ML-DFT-r2SCAN gives NASICON-type KO12P3Sn2 a vibrational zero-point energy of 91 meV atom⁻¹.